Note: every value here is a machine-learned estimate of the named method's result; none was calculated or measured. Some random noise has been added.

The value we adopt for the ML-HSE06 binding energy (energy released when two neutral defects form a neutral pair) of the Mn interstitial immediately neighbouring Sc substituting for Y in bixbyite Y2O3 is about 1.3 eV.
For a system consisting of S on the P sublattice next to the N_P substitutional defect in InP (F-43m), the ML-HSE06 pair binding energy (neutral charge states, negative if unbound) is 0.69 eV.
For the pairing energy (isolated neutral defects minus neutral pair, positive if bound) for the first-neighbour pair formed by substitutional vanadium on the Ga site and the F_N substitutional defect in wurtzite GaN, the ML-HSE06 value is about 0.35 eV.
In this work, the defect binding energy (pair and separate parts all uncharged, positive means bound) for the nearest-neighbour pair of interstitial Al and the Nb interstitial in zinc-blende BAs at the ML-HSE06 level is 0.7 eV.
ML-HSE06 puts the binding energy for the nearest-neighbour configuration of an extra Zn atom between lattice sites and Zr occupying one Ga site in InGaAs2 (remark: all defects neutral) at 1.0 eV.
Note that the ML-HSE06 pairwise binding energy for a complex of a single vanadium interstitial and Cr at an interstitial site at nearest-neighbour separation in zinc-blende ZnTe (remark: all defects neutral) is 3.1 eV.
If ML-HSE06 is used for the O adatom taken up by a vacancy on the W sublattice in monolayer WSe2, the resulting pair dissociation energy (energy needed to split the neutral pair into isolated neutral defects) is 0.84 eV.
This section concerns a single P atom replacing Ga as a nearest neighbour of Sb substituting for Ga in GaAs, whose neutral-pair binding energy in ML-HSE06 is 0.5 eV.
The ML-HSE06 defect-defect binding energy for the 1NN complex of Ge on the Cu sublattice with the Te-on-O substitution in cuprite Cu2O (remark: all defects neutral) is -0.1 eV.
As for the nearest-neighbour configuration of an interstitial Zn atom and one Hf atom in place of a host Si atom in SiO2 (P3221), the association energy (energy released on pairing, with all species neutral) with ML-HSE06 comes out at about 1.4 eV.
The ML-HSE06 functional places the neutral-state binding energy for the O monovacancy directly beside the Sn-on-Zn substitution in ZnO (P63mc) at 1.17 eV.
The ML-HSE06 prediction for the binding energy (drop in energy from two distant neutral defects to one neutral pair) of H substituting for S next to an added W atom on top of the layer in monolayer WS2 is 1.97 eV.
When the 1NN complex of one Zr atom in place of a host In atom with a single Zn vacancy in crystalline InGaZnO4, with Ga and Zn ordered in rows (remark: all defects neutral) is treated with ML-HSE06, the defect-pair binding energy is 2.81 eV.
